Neural-network predictions for known or invented materials (not first-principles results)

| compound | symmetry | case | theory | remark | result |
|---|---|---|---|---|---|
| Li2MgZr5Al2N10 | Pbcn | - | ML-DFT-HSE06 | - | predicted bandgap energy 2.04 eV |
| a-CdMgO2/ML molybdenum disulfide insulator-semiconductor interface | - | - | ML-r2SCAN with hybrid band edges | a learned potential made the glass; this method failed a lab check | ΔEc (CdMgO2 relative to MoS2) 0.75 eV |
| V3SnC | P21/c | - | ML-DFT-r2SCAN | - | bulk resistivity at room temperature 99 micro-ohm cm |
| Ag3Sn6As | Pmc21 | - | ML-DFT-r2SCAN | - | elastic shear modulus 18.8 GPa |
| amorphous Al93Y7 oxide | - | - | ML-DFT-r2SCAN | a learned potential made the glass | per-atom formation energy -3.16 eV/atom |
| amorphous SiO2/HfO2 with an oxide layer of 75% Ba and 25% Ta | - | - | ML-DFT-r2SCAN | a learned potential made the glass; this method failed a lab check; the HfO2 is largely crystalline | Vt shift -1.123 V |
| Sc2TeO6 | P321 | - | ML-DFT-r2SCAN | - | me* 0.95 m_e |
| CaAuGa2 | C2 | - | ML-PBEsol + spin-orbit coupling | - | bulk resistivity at room temperature 24.6 micro-ohm cm |
| (010) Ga2Fe3Co3Pt15 surface | C2/m | - | ML-DFT-r2SCAN | - | surface energy per unit area 1.93 J/m2 |
| Ca3Bi2Sb2Au5 | Cmmm | (Sb_Au + Au_Sb) defect complex, charge: 0 | ML-DFT-r2SCAN | - | swap energy ΔE_swap for two nearby atoms 0.80 eV |
| SrNiTe2O7 | Ama2 | (Te_Ni + Ni_Te) defect complex, charge: 0 | ML-DFT-r2SCAN | - | swap energy ΔE_swap for two nearby atoms 3.09 eV |
| amorphous B2O3–Al2O3–ZnO (45.3 mol% B2O3, 25.6 mol% Al2O3, 29.1 mol% ZnO) | - | - | ML-r2SCAN+rVV10 | a learned potential made the glass | Young modulus 72 GPa |
| monolayer PbI2 on Cu3Au(111) | - | - | ML-r2SCAN+rVV10 | - | unrelaxed separation energy per unit area 0.39 J/m2 |
| amorphous ZnO–SiO2–ZrO2 (37 mol% ZnO, 37 mol% SiO2, 26 mol% ZrO2) | - | - | ML-r2SCAN+rVV10 | a learned potential made the glass | density 4.19 g cm⁻³ |
| SrMoO4 | I41/a | strontium vacancy migration, ion charge: 2, path: the easiest | ML-HSE06 on a learned potential's paths | - | migration energy barrier 1.84 eV |
| HfSiS–ML zirconium triselenide interface | - | - | ML-r2SCAN+rVV10 | - | unrelaxed separation energy per unit area 0.34 J/m2 |
| GaAs0.3125P0.6875/In0.625Al0.375P on Hg0.0625Cd0.9375S(001) | - | - | ML-HSE06 + spin-orbit coupling | this method failed a lab check | ΔEc (In0.625Al0.375P relative to GaAs0.3125P0.6875) 0.29 eV |
| Ta3Au2C2 | P-3m1 | - | ML-DFT-r2SCAN | - | predicted bandgap energy 0.00 eV |
| In0.8125Ga0.1875As0.6875P0.3125/Al0.375In0.625P interface on In0.3125Ga0.6875As(110) | - | - | ML-HSE06 + spin-orbit coupling | this method failed a lab check | ΔEc (In0.625Al0.375P relative to In0.8125Ga0.1875As0.6875P0.3125) 0.68 eV |
| Tl2PbZrS4 | C2/c | for T = 300 K | ML-r2SCAN+rVV10 | - | isotope-pure lattice thermal conductivity (LTC) 0.97 W/mK |
| (100) HfGeGa surface | Pnma | - | ML-RPBE | - | RPBE adsorption energy of H -0.13 eV |
| cubic magnesium selenide (100)/orthorhombic Na3AgO2(001) heterostructure | - | - | ML-r2SCAN+rVV10 with HSE06 band edges | - | ΔEv (MgSe relative to Na3AgO2) 0.01 eV |
| (10-10) Ca17Zr6Sb9P8 surface | P31m | - | ML-DFT-r2SCAN | - | work function Φ 3.36 eV |
| AgSr2Ga6 | P6/mmm | - | ML-DFT-r2SCAN | - | elastic shear modulus 36.0 GPa |